## Fm-3m Th(111)/P3221 SiO2(01-11)
ML-r2SCAN+rVV10 results
remark: this method failed a lab check
work of interfacial separation: 2.3 J/m2

## Ta2Se–1L Bi2Te3 interface
ML-r2SCAN+rVV10 with HSE06 band edges results
remark: this method failed a lab check
electron Schottky barrier: -0.7 eV

## Ba8Si2AsP6 (I4mm)
ML-HSE results
ΔHf: -1.1 eV per atom

## In0.625Al0.125Ga0.25As/AlP0.875As0.125, coherently strained to (001)-oriented InP
ML-HSE06 with spin–orbit coupling results
remark: this method failed a lab check
ΔEv (In0.625Al0.125Ga0.25As relative to AlAs0.125P0.875): 0.5 eV

## Zn5Pd4Rh (P4/mmm)
ML-r²SCAN results
bulk modulus B: 169 GPa

## Cu8PdCo7O16 (C2/m), (120) surface
ML-r²SCAN results
E_surf: 1.3 J/m2

## RuNi3Sc2 (01-12) surface (R-3m)
ML-r²SCAN results
E_surf: 2.1 J/m2

## Cu2MgIn2S5 (Cm), In vacancy
ML-r2SCAN with HSE06 band edges results
remark: further charges may be stable
acceptor ionization energy (-/0): 0.2 eV